These calculated values have been blurred a little, so none is exact

wurtzite GaN, substitutional Fe on the Ga site directly beside S on the N sublattice by approximate HSE06 => +1/0 thermodynamic level (from VBM) 2.03 eV
4H-SiC, one P atom in place of a host C atom paired with one F atom in place of a host C atom at nearest-neighbour distance by approximate HSE06 => +1/0 thermodynamic level (from VBM) 2.29 eV
beta-Si3N4, nitrogen vacancy beside hafnium in place of one silicon atom by approximate HSE06 => binding energy with pair and constituents neutral 2.63 eV
rutile TiO2, Al substituting for Ti in the first coordination shell of the O monovacancy by approximate HSE06 (remark: sensitive to the host's soft mode) => binding energy (Fermi level at the host's own trapped hole's level) -0.6 eV
α-quartz SiO2, complex of C at an O site and a Li_i interstitial by approximate HSE06 (remark: the host may rearrange around Li_i(-1)) => binding energy with the Fermi level at the conduction band's bottom 1.45 eV
m-ZrO2, La_Zr substitutional defect with one Cl atom in place of a host O atom as its nearest neighbour by approximate HSE06 => +4/+2 thermodynamic level (from VBM) 1.02 eV
monoclinic HfO2, single Si atom replacing Hf immediately neighbouring the S_O substitutional defect by approximate HSE06 (remark: a level of S_O–Si_Hf may be missing) => neutral complex dissociation energy 2.32 eV
monoclinic Ga2O3, complex of S at an O site and the O vacancy by approximate HSE06 (remark: S_O–v_O(+6) may not be converged; the host may rearrange around S_O–v_O(+6)) => transition level above valence band (+6/+4) 0.35 eV
c-Si, sulfur at a silicon site paired with a N_i interstitial by approximate HSE06 => pair binding energy at total charge 0 1.31 eV
bixbyite Sc2O3, interstitial Mg atom in charge state +2 by approximate HSE06 (remark: 1 of the search's elastic bands or relaxations gave no result, which could hide a lower path) => long-range migration barrier (in all three dimensions) 1.35 eV
wurtzite AlN, substitutional Be on the Al site and substitutional Ca on the Al site on neighbouring sites by approximate HSE06 => thermodynamic 0/-1 level above the valence band 0.83 eV
zinc-blende GaAs, Sn_Ga substitutional defect paired with the Si_As substitutional defect at nearest-neighbour distance by approximate HSE06 => binding energy for E_F pinned at the conduction band's bottom 0.78 eV
hexagonal La2O3 (P-3m1), Al on La's site next to interstitial O by approximate HSE06 => reaction energy gain for Al_La(0) + O_i(0) → Al_La–O_i(0) -0.08 eV
Hf0.5Zr0.5O2 in hafnia's polar orthorhombic form, with Hf and Zr in alternate (001) planes, Ga at a Hf site next to a N_O substitution by approximate HSE06 => charge-neutral pair binding energy 1.89 eV
SnO (P4/nmm), interstitial C atoms in the -2 charge state, tetragonal by approximate r2SCAN (remark: In r2SCAN a form with the displaced host atom further from the guest, or the host further rearranged, lies up to 0.8 eV below the lowest compact form) => long-range migration barrier (within the (0 0 1) plane) 1.37 eV
MgO (Fm-3m), F on O's site next to a vacancy of Mg by approximate HSE06 => binding energy with the Fermi level at mid-gap 1.69 eV
rutile SnO2, Ga on Sn's site next to Nb on Sn's site by approximate HSE06 => +1/0 ionization level above the VBM 0.25 eV
zinc-blende InP (F-43m), O_P-V_P complex by approximate HSE06 (remark: the host may rearrange around O_P–v_P(+2); the host may rearrange around O_P–v_P(0)) => transition level for +2/0 relative to the VBM 1.21 eV
h-BN, H_i defect directly beside a single Mg atom replacing B by approximate HSE06 => neutral binding energy 5.02 eV
bulk 2H-WSe2, Cl substituting for Se and an interstitial H atom on neighbouring sites by approximate HSE06 => reaction energy gain for Cl_Se(+1) + H_i(+1) → Cl_Se–H_i(+2) -0.3 eV
ZnO (P63mc), Ge migration by the interstitial mechanism, wurtzite, charge +4 by approximate HSE06 (remark: In r2SCAN a form with the displaced host atom further from the guest, or the host further rearranged, lies up to 0.5 eV below the lowest compact form) => rate-limiting migration barrier (within the (0 0 1) plane) 1.32 eV
θ-Al2O3, nearest-neighbor pair of hafnium on the aluminum site and gallium substituting for aluminum by approximate HSE06 => energy released by the reaction Ga_Al(0) + Hf_Al(+1) → Ga_Al–Hf_Al(+1) -0.05 eV
rhombohedral LaAlO3, Mg on Al's site next to Mg on Al's site by approximate HSE06 (remark: the host may rearrange around Mg_Al–Mg_Al(+2); the host may rearrange around Mg_Al–Mg_Al(+1)) => depth of the +2/+1 level below the CBM 5.09 eV
SiGe, ordered as zinc blende (the real alloy is random), Sn_Ge-F_i pair by approximate HSE06 (remark: Sn_Ge(0) can rearrange into a lower defect; F_i(+1) can rearrange into a lower defect; F_i can rearrange into a lower defect) => binding energy evaluated at the valence band's top 0.13 eV
zircon-type ZrSiO4, N_O-P_Si complex by approximate HSE06 => energy gain upon N_O(-1) + P_Si(-1) → N_O–P_Si(-2) 0.2 eV
hafnon (HfSiO4), complex of aluminum replacing a silicon atom and silicon at a hafnium site by approximate HSE06 (remark: Al_Si–Si_Hf can rearrange into a lower defect; the host may rearrange around Al_Si–Si_Hf(+2); the host may rearrange around Si_Hf(+2)) => complex binding energy with E_F at the valence band's top 0.37 eV
cubic Y2O3 (Ia-3), substitutional N on the O sublattice next to a vacancy on the O site by approximate HSE06 => (+4/+2) level measured from the valence band maximum 1.36 eV
diamond, nearest-neighbor pair of a tin atom occupying a carbon site and substitutional beryllium on the carbon sublattice by approximate HSE06 => binding energy (positive if they attract) (Be_C(-1) + Sn_C(0) → Be_C–Sn_C(-1)) 1.79 eV
cubic CaF2, nearest-neighbor pair of a missing Ca atom and O replacing a F atom by approximate HSE06 (remark: O_F–v_Ca(+1) can rearrange into a lower defect; the host may rearrange around O_F–v_Ca(+1); the host may rearrange around O_F–v_Ca(-1); O_F–v_Ca can rearrange into a lower defect) => transition level above valence band (+1/-1) 2.68 eV
Co (P63/mmc), H migration by the interstitial mechanism, hcp by approximate r2SCAN => energy barrier for diffusion (excluding formation) (in all three dimensions) 0.03 eV
InGaZnO4, interstitial W atom [+4], ordered crystalline by approximate r2SCAN (remark: In r2SCAN a form with the displaced host atom further from the guest, or the host further rearranged, lies up to 0.8 eV below the lowest compact form) => long-range migration barrier (along [0 1 0]) 0.29 eV
rutile GeO2, N_O-N_O pair by approximate HSE06 => binding energy (positive if they attract) (N_O(0) + N_O(+2) → N_O–N_O(+2)) 2.41 eV